ML-r2SCAN with HSE06's shift predicts that a-Hf₁₅.₃Al₁₄.₂Si₆.₉O₅₉.₈N₃.₈ (remark: a learned potential made the glass; this method failed a lab check) has a predicted Tauc gap of 5.17 eV. ML-r2SCAN+rVV10 with HSE06 band edges predicts that a Br atom occupying a S lattice site (BrS) in barium trisulfide (BaS₃) (P4̄2₁m) (growth conditions most conducive to defect formation) (remark: further charges may be stable) has a formation energy with Fermi level in mid gap of 1.19 eV.